Wherever a method is named below, the value is a machine-learned estimate of what it would give, not a calculation or measurement. Some random noise has been added.

Q: What is the ML-estimated r2SCAN relaxed work of separation (impurity left on the energetically preferred surface) for a layer of Sn(100) on a substrate of Ti-ended Mn5Si3-type Ti5Si3(0001) with an amount of B equivalent to 1/4 ML sandwiched between them (remark: not checked against measurements)? A: about 2.1 J/m².
The film-substrate work of separation (including relaxation, with the impurity remaining on the surface where it is more stable) obtained with ML-estimated r2SCAN for the interface between Rh(111) and corundum-type In2O3(0001) containing an amount of F equivalent to 0.54 ML (remark: not checked against measurements) is 1.0 J/m².
As for a layer of Ag(111) on a substrate of fluorite-type NiSi2(111) with Mg at a coverage of 3/4 ML sandwiched between them (remark: this method has passed no lab check, and failed one on pairs that react), the work of separation (relaxed separated slabs minus the joined interface, per unit area, with the impurity on its preferred side) with ML-estimated r2SCAN+rVV10 comes out at 2.0 J/m².
This section concerns a layer of Sn(100) on a substrate of HfGeO4(001) (scheelite structure) with F at a dose of 2.1e14 cm^-2 sandwiched between them (remark: not checked against measurements), whose relaxed work of separation (cost per unit area of detaching the film, with the impurity on the more favourable face) in ML-estimated r2SCAN is 0.45 J/m².
If you need the work of adhesion (energy per area to part the interface into relaxed surfaces, leaving the impurity where the energy is lower) for CoAl(110) on rock salt-type MgO(001) with N at a coverage of 0.40 ML trapped beneath the film (remark: not checked against measurements), ML-estimated r2SCAN gives 1.2 J/m².
As for an overlayer of Cr(110) on TiN(110) (rock salt structure) with 9.2e14 S atoms per square centimetre at the buried interface (remark: this method has passed no lab check, and failed one on pairs that react), the relaxed separation energy per unit area with ML-estimated r2SCAN+rVV10 comes out at 1.7 J/m².
The impurity-modified work of separation that ML-estimated r2SCAN assigns to W(110) on δ-MoN-type MoN(10-11) with F impurities at 9.3e14 cm⁻² between them (remark: not checked against measurements) is about 1.17 J/m².
In ML-estimated r2SCAN+rVV10, the work of separation (relaxed, with the impurity staying on whichever surface gives the lower energy) associated with a layer of Bi(0001) on a substrate of B-ended HfB2(0001) (aluminium diboride structure) with 2.7 F atoms per square nanometre sandwiched between them (remark: this method has passed no lab check, and failed one on pairs that react) is 1.22 J/m².
System: an interface holding an amount of N equivalent to 1/2 ML between NiAl(110) and ReB2(11-20) (rhenium diboride structure) (remark: not checked against measurements); functional: ML-estimated r2SCAN; relaxed film-substrate work of separation: 3.02 J/m2.
When Co(0001) in contact with Al-ended 211 MAX-type V2AlC(0001) across an interface containing 9.9e14 atoms/cm² of Mn (remark: this method has passed no lab check, and failed one on pairs that react) is treated with ML-estimated r2SCAN+rVV10, the relaxed separation energy per unit area is 3.3 J/m².
For the In(101)/tetragonal zirconia-type HfO2(101) stack with 12.5 atoms/nm² of Si between the layers (remark: this method failed a lab check: a work of adhesion's change between two substrates), the film-substrate work of separation (including relaxation, with the impurity remaining on the surface where it is more stable) at the ML-estimated r2SCAN+rVV10 level of theory is about 0.9 J/m2.
Question: For an interface holding Mg at 8.3 atoms per nm² between W(110) and IrO2(100) (rutile structure) (remark: this method has passed no lab check, and failed one on pairs that react), what is the work of separation (relaxed separated slabs minus the joined interface, per unit area, with the impurity on its preferred side) in ML-estimated r2SCAN+rVV10? Answer: 3.3 J/m².
When an overlayer of Ag(001) on Ta-ended ε-TaN-type TaN(0001) with an amount of F equivalent to 0.87 ML at the buried interface (remark: not checked against measurements) is treated with ML-estimated r2SCAN, the impurity-modified work of separation is 0.14 J/m².
Applied to the Sc(0001)/In2O3(110) (bixbyite structure) junction incorporating S at an areal density of 4.1 nm^-2 (remark: this method failed a lab check: a work of adhesion's change between two substrates), ML-estimated r2SCAN+rVV10 gives the relaxed work of adhesion as 5.4 J/m².
For a system consisting of PdSi(111) (MnP structure) coated with Au(111), with 0.59 ML of F at the boundary (remark: this method has passed no lab check, and failed one on pairs that react), the ML-estimated r2SCAN+rVV10 work of separation after relaxation is 0.46 J/m2.
For the relaxed separation energy per unit area for the interface between Hf(0001) and Hf-ended aluminium diboride-type HfB2(0001) containing 1.0e15 atoms/cm² of Al (remark: this method has passed no lab check, and failed one on pairs that react), the ML-estimated r2SCAN+rVV10 value is 3.8 J/m2.
System: the interface between Ta(110) and Al2O3(11-20) (corundum structure) containing Si at an areal density of 9.8 nm^-2 (remark: this method failed a lab check: a work of adhesion's change between two substrates); functional: ML-estimated r2SCAN+rVV10; relaxed separation work: 1.4 J/m2.
The ML-estimated r2SCAN prediction for the impurity-modified work of separation of the W(110)/rock salt-type HfC(001) interface with 14.0 atoms/nm² of O (remark: not checked against measurements) is about 0.3 J/m2.
